Estimated by a model fitted to DFT

* monoclinic HfO2, 1NN complex of substitutional Sc on the Hf site with the N_i defect: ML-HSE06 association energy for Sc_Hf(-1) + N_i(+1) → Sc_Hf–N_i(0) 0.62 eV